Surrogate-model predictions

Fm-3m HfN(100) on P4/mbm Ta3B2(100) | ML-r²SCAN+rVV10 | ideal work of separation 4.09 J m-2
ruthenium(0001)/W5Si3-type pentamolybdenum trisilicide (101) interface | ML-r²SCAN+rVV10 (remark: this method has passed no lab check, and failed one on pairs that react) | ideal work of separation 5.26 J m-2
lanthanum yttrium oxide (001)/zinc tin arsenide (110) stack | ML-r²SCAN+rVV10 | ideal work of separation 1.13 J m-2
dysprosium dihydride (111)/gallium(II) sulfide (0001) stack | ML-r²SCAN+rVV10 (remark: this method failed a lab check: work of separation) | ideal work of separation 0.86 J m-2
aluminum niobate (20-1)/KPrO₂(10-14) stack | ML-r²SCAN+rVV10 | ideal work of separation 0.79 J m-2
CsHgF₃(100)/palladium sulfide (001) stack | ML-r²SCAN+rVV10 | ideal work of separation 1.07 J m-2
tin(101)/vanadium(110) stack | ML-r²SCAN+rVV10 | ideal work of separation 3.11 J m-2
yttrium monosilicide (010)/iron(100) stack | ML-r²SCAN+rVV10 | ideal work of separation 2.46 J m-2
tetragonal germanium dioxide (100)/RbLuSe₂(10-14) stack | ML-r²SCAN+rVV10 | ideal work of separation 0.61 J m-2
diiron boride (101)/CaZn₂As₂(10-11) stack | ML-r²SCAN+rVV10 (remark: this method failed a lab check: work of separation) | ideal work of separation 1.64 J m-2
dimolybdenum nitride (100)/YbHg(100) stack | ML-r²SCAN+rVV10 | ideal work of separation 2.41 J m-2
dicobalt silicide (001)/cobalt distannide (110) stack | ML-r²SCAN+rVV10 | ideal work of separation 2.55 J m-2
Ccce AuSn4(001) on Fm-3m Rh(110) | ML-r²SCAN+rVV10 | ideal work of separation 3.45 J m-2
hafnium ditelluride (0001)/trimolybdenum silicide (110) stack | ML-r²SCAN+rVV10 | ideal work of separation 1.84 J m-2
ruthenium aluminide (111)/AlB2-type yttrium disilicide (10-11) stack | ML-r²SCAN+rVV10 | ideal work of separation 4.68 J m-2
niobium tetratelluride (100)/sodium(110) stack | ML-r²SCAN+rVV10 | ideal work of separation 1.16 J m-2
Cr₅B₃(101)/Pm(0001) stack | ML-r²SCAN+rVV10 | ideal work of separation 3.76 J m-2
Cu₂HgGeS₄(110)/lithium peroxide (10-10) stack | ML-r²SCAN+rVV10 | ideal work of separation 0.29 J m-2
tantalum disilicide (10-10)/lithium sulfide (110) stack | ML-r²SCAN+rVV10 (remark: this method failed a lab check: work of separation) | ideal work of separation 1.11 J m-2
P63/mmc Mg(10-10) on Fm-3m Ni(100) | ML-r²SCAN+rVV10 | ideal work of separation 3.19 J m-2
copper(II) sulfide (0001)/LiZn(111) stack | ML-r²SCAN+rVV10 | ideal work of separation 1.63 J m-2
chromium(110)/aluminium diboride-type yttrium diboride (10−11) interface | ML-r²SCAN+rVV10 (remark: this method has passed no lab check, and failed one on pairs that react) | ideal work of separation 3.81 J m-2
yttrium fluoride (101)/Ag₂BaGeS₄(100) stack | ML-r²SCAN+rVV10 | ideal work of separation 0.65 J m-2
discandium carbide (01-11)/Ni₃Sn₄(100) stack | ML-r²SCAN+rVV10 | ideal work of separation 2.97 J m-2